ML estimates for known or invented materials (not first-principles results)

Crystal, Functional, Remark, Formation energy [eV atom⁻¹]
"amorphous Si-Ta-Ti-O-N (cation ratio Si:Ta:Ti = 70:20:10, N/(N+O) = 0.33)", ML-r2SCAN, a learned potential made the glass, -2.22
"amorphous Si–As–Te–Se (5 at.% Si, 9 at.% As, 50 at.% Te and 36 at.% Se)", ML-r2SCAN+D3, a learned potential made the glass, 0.02
"amorphous Si–Sb–Se (8 at.% Si, 24 at.% Sb and 68 at.% Se)", ML-r2SCAN+D3, a learned potential made the glass, -0.19
"amorphous Si-La-O-N (cation ratio Si:La = 70:30, N/(N+O) = 0.27)", ML-r2SCAN, a learned potential made the glass, -2.62
amorphous AlLaScOx (Al:La:Sc = 48:26:26), ML-r2SCAN, a learned potential made the glass, -3.42
"amorphous Ge–Si–Sb–Se (34 at.% Ge, 8 at.% Si, 7 at.% Sb and 51 at.% Se)", ML-r2SCAN+D3, a learned potential made the glass, -0.16
amorphous SiAlYOx (Si:Al:Y = 76:15:9), ML-r2SCAN, a learned potential made the glass, -3.01
"amorphous As–Sb–Te–Se (20 at.% As, 12 at.% Sb, 20 at.% Te and 48 at.% Se)", ML-r2SCAN+D3, a learned potential made the glass, -0.02
amorphous As37Ga5Se58, ML-r2SCAN+D3, a learned potential made the glass, -0.09
"amorphous Sb–Te–S (11 at.% Sb, 49 at.% Te and 40 at.% S)", ML-r2SCAN+D3, a learned potential made the glass, 0.04
"amorphous Si–Sb–Te–S (13 at.% Si, 15 at.% Sb, 7 at.% Te and 65 at.% S)", ML-r2SCAN+D3, a learned potential made the glass, -0.29
amorphous Al76Si24 oxide, ML-r2SCAN, a learned potential made the glass, -3.06
amorphous La47Mg38Si15 oxide, ML-r2SCAN, a learned potential made the glass, -3.27
amorphous Mg₀.₆₁Sc₀.₂₉Ta₀.₀₆Si₀.₀₄Ox, ML-r2SCAN, a learned potential made the glass, -3.08
"amorphous As–Sb–Se–S (6 at.% As, 17 at.% Sb, 6 at.% Se and 71 at.% S)", ML-r2SCAN+D3, a learned potential made the glass, -0.02
"amorphous Te-Y-O-N (cation ratio Te:Y = 57:43, N/(N+O) = 0.1)", ML-r2SCAN, a learned potential made the glass, -2.18
"amorphous Si-Mg-La-O-N (cation ratio Si:Mg:La = 42:42:16, N/(N+O) = 0.34)", ML-r2SCAN, a learned potential made the glass, -2.40
"amorphous Si-Sc-O-N (cation ratio Si:Sc = 94:6, N/(N+O) = 0.08)", ML-r2SCAN, a learned potential made the glass, -2.76
"amorphous As–Te–S (30 at.% As, 55 at.% Te and 15 at.% S)", ML-r2SCAN+D3, a learned potential made the glass, 0.09
amorphous Al₀.₄₇Sr₀.₃₇Si₀.₁₆Ox, ML-r2SCAN, a learned potential made the glass, -3.18
"amorphous Si–As–Te–Se (12 at.% Si, 16 at.% As, 26 at.% Te and 46 at.% Se)", ML-r2SCAN+D3, a learned potential made the glass, -0.10
amorphous Si₀.₅₄Y₀.₄₂Sr₀.₀₄Ox, ML-r2SCAN, a learned potential made the glass, -3.32
"amorphous Ga–Ge–Te–O (6 at.% Ga, 18 at.% Ge, 7 at.% Te and 69 at.% O)", ML-r2SCAN+D3, a learned potential made the glass, -2.02
amorphous La56Si36Ta8 oxynitride with 40% N, ML-r2SCAN, a learned potential made the glass, -2.57
amorphous Si88Sr12 oxide, ML-r2SCAN, a learned potential made the glass, -2.96
amorphous Si₀.₇₄Ta₀.₂₆Ox, ML-r2SCAN, a learned potential made the glass, -2.93
"amorphous Ge–As–Te–Se (31 at.% Ge, 31 at.% As, 30 at.% Te and 8 at.% Se)", ML-r2SCAN+D3, a learned potential made the glass, 0.06
"amorphous As–Sb–Te (11 at.% As, 11 at.% Sb and 78 at.% Te)", ML-r2SCAN+D3, a learned potential made the glass, 0.09
amorphous Si58Ta42 oxide, ML-r2SCAN, a learned potential made the glass, -2.92
"amorphous Ge–Si–Sb–Te (10 at.% Ge, 13 at.% Si, 33 at.% Sb and 44 at.% Te)", ML-r2SCAN+D3, a learned potential made the glass, 0.06
"amorphous Ge–Te–Se (17 at.% Ge, 17 at.% Te and 66 at.% Se)", ML-r2SCAN+D3, a learned potential made the glass, -0.06
amorphous Ge25As6S69, ML-r2SCAN+D3, a learned potential made the glass, -0.21